Formula & Space group & System & Theory & Remark & Result \\
\hline
amorphous NAl gate dielectric on GaAs & - & - & ML-r²SCAN with hybrid band edges & a learned potential made the glass; this method failed a lab check & electron barrier 1.00 eV \\
Lu2Mg3O6 & C2/c, No. 15 & - & ML-r2SCAN & without LO-TO splitting & highest zone-center phonon 644 cm⁻¹ \\
RuAl2(111) on a WSe2(0001) substrate & - & - & ML-r²SCAN+rVV10 & this method failed a lab check & work of separation 0.61 J/m² \\
FePS & P2_1/c, No. 14 & N substitutional on S (NS), growth conditions most conducive to defect formation & ML-r²SCAN with HSE06 band edges & further charges may be stable & formation energy with Fermi level in mid gap 2.77 eV \\
Pm-3m BaMoO3(100) on I4/mmm Sr2ZnN2(001) & - & - & ML-r²SCAN+rVV10 & this method failed a lab check & work of separation 2.88 J/m² \\
InGa2N3 & Cmc2_1, No. 36 & - & ML-HSEsol & - & electronic permittivity 5.65 \\
Ag2Hg2CdTe4 & I-42m, No. 121 & - & ML-HSE06 & - & estimated band gap 0.32 eV \\
NbFe15Bi8N8 & C2, No. 5 & - & ML-r²SCAN+rVV10 & - & shear modulus 28.7 GPa \\
Cs9AsTe3 & P2/m, No. 10 & - & ML-evGW0 & - & estimated band gap 1.88 eV \\
bilayer SbI3 & - & - & ML-r²SCAN+rVV10 & this method failed a lab check & work of separation 0.192 J/m² \\
Ti4Pt2Cu3 & P-3m1, No. 164 & - & ML-r2SCAN & - & formation energy -0.48 eV per atom \\
YZr2Ga2Cu2Rh & F-43m & - & ML-r2SCAN & - & estimated band gap 0.00 eV \\